Estimates, from a fitted model

Columns: ML-estimated Poisson's ratio; ML-estimated enthalpy of formation ΔH_f [eV per atom]; ML-estimated θ_D [kelvin]; ML-estimated thermal conductivity λ [W/m·K]; ML-estimated bulk modulus [gigapascals]
Na₂Te₀.₉₂Se₀.₀₈ | 0.26, -1.07, 220, 2.73, 21.4
Hf6C5 | 0.20, -1.07, 480, 35.3, 226
CaEu₂La₂O₇ | 0.28, -3.58, 380, 2.69, 122
La₀.₄₅Ho₂.₅₅NbO₇ | 0.27, -3.65, 430, 0.90, 138
Ge₂Mn | 0.21, -0.07, 390, 10.6, 93
NbPb₂ | 0.34, 0.02, 150, 4.88, 75
MgO₆SnSr₃ | 0.25, -2.86, 440, 2.02, 114
GaIn₂ | 0.37, -0.03, 150, 58, 46.2
Mn₁.₀₁₇₄Co₀.₀₅₃₆Ag₀.₀₂Zn₀.₀₀₉Te | 0.31, -0.50, 190, 1.76, 38.3
CaO₆TeTi | 0.28, -2.49, 470, 4.67, 105
Y₀.₀₁Mg₂.₉₉Bi₀.₅As₁.₅ | 0.32, -0.63, 250, 1.50, 49.9
La3Zn5 | 0.32, -0.34, 220, 10.6, 48.1
AgCNb₂ | 0.34, -0.27, 310, 20.7, 171